We used a machine-learned model to estimate what the named method would give for every value below; these are not calculations or measurements. Some random noise has been added.

In this work, the neutral-state binding energy for one C atom in an interstitial position with the F_O substitutional defect as its nearest neighbour in In2O3 (Ia-3) at the ML-predicted HSE06 level is 0.4 eV.
In this work, the binding energy (drop in energy from two distant neutral defects to one neutral pair) for the first-neighbour pair formed by an extra Cr atom between lattice sites and an extra Li atom between lattice sites in wurtzite GaN at the ML-predicted HSE06 level is about 0.9 eV.
The ML-predicted HSE06 data give the pair binding energy (neutral charge states, negative if unbound) for the C_O substitutional defect adjacent to the Zr interstitial in monoclinic ZrO2 as 5.6 eV.
With exchange and correlation described by ML-predicted HSE06, the pairing energy (isolated neutral defects minus neutral pair, positive if bound) for the nearest-neighbour configuration of an extra Al atom between lattice sites and the H_i defect in rutile TiO2 is about 0.07 eV.
The defect-pair binding energy (all species neutral, positive for attraction) obtained with ML-predicted HSE06 for the O vacancy in rutile SnO2 after capturing interstitial Sc is about -0.2 eV.
Modelling the S_O substitutional defect immediately neighbouring Cl on the O sublattice in β-Ga2O3 with ML-predicted HSE06, one finds that the neutral-pair binding energy is -0.9 eV.
Property: pair binding energy; system: substitutional vanadium on the Mo site adjacent to a single S vacancy in monolayer MoS2 (remark: all defects neutral); ML-predicted HSE06 value: 1.5 eV.
Method: ML-predicted HSE06; property: defect-pair binding energy (all species neutral, positive for attraction); structure: one Mg atom in place of a host B atom in the first coordination shell of a single N atom replacing As in BAs (F-43m); value: 2.4 eV.
The entry for the 1NN complex of Pt occupying one Zn site with a single C interstitial in zinc-blende ZnSe (remark: all defects neutral) records the ML-predicted HSE06 defect-defect binding energy as 3.0 eV.
For Ge on the Si sublattice and As occupying one O site on neighbouring sites in α-quartz SiO2, we find the ML-predicted HSE06 defect-pair binding energy (all species neutral, positive for attraction) to be about 0.5 eV.
ML-predicted HSE06 | Cl substituting for As directly beside an empty Al lattice site in zinc-blende AlAs | pairing energy (isolated neutral defects minus neutral pair, positive if bound) | about 3.8 eV
For the neutral-pair binding energy of a pair of adjacent defects in SiC (F-43m) comprising substitutional Ba on the Si site and the N interstitial, ML-predicted HSE06 yields 1.73 eV.
Question: For the 1NN complex of Al on the Zr sublattice with substitutional Se on the O site in Hf0.5Zr0.5O2 in hafnia's polar orthorhombic form, with Hf and Zr in alternate (001) planes, what is the neutral-pair binding energy in ML-predicted HSE06? Answer: about 2.1 eV.
The short answer is that the ML-predicted HSE06 defect binding energy (pair and separate parts all uncharged, positive means bound) for a single Mo vacancy paired with La at a site normally held by Te at nearest-neighbour distance in monolayer MoTe2 is about 2.41 eV.
The defect-pair binding energy for an interstitial Nb atom directly beside an interstitial Li atom in Cu2O (Pn-3m) (remark: all defects neutral), according to ML-predicted HSE06, is about 1.9 eV.
The binding energy (cost of moving the two defects far apart, all species neutral) that ML-predicted HSE06 assigns to the first-neighbour pair formed by Bi on the Sn sublattice and P substituting for O in SnO2 is about 3.0 eV.
